These calculated values have been blurred a little, so none is exact

When migration of the As interstitial in θ-Al2O3 in C2/m (-1 charge state) is calculated with approximate DFT-HSE06, the migration barrier (along [0 1 0]) is 0.24 eV. We ran approximate DFT-HSE06 on diffusion of Ga-site Ge via Ga vacancies in wurtzite GaN in P63mc (-2 charge state) and found that its migration barrier (within the (0 0 1) plane) is 2.31 eV. When migration of the Hf interstitial in monoclinic ZrO2 in P21/c (+2 charge state) is calculated with approximate DFT-r2SCAN, the migration barrier (along [1 0 0]) is 3.05 eV. We ran approximate DFT-r2SCAN on diffusion of In-site Ge via In vacancies in zinc blende InP in F-43m (-2 charge state) and found that its migration barrier (in all three dimensions) is 2.86 eV.